Learned estimates of DFT results for materials that may not exist (not calculations).

formula	symmetry	method	maximum plasma energy ħω_p [eV]
ZrW₃Au₂ intermetallic	P6/mmm, #191	ML-r2SCAN	4.41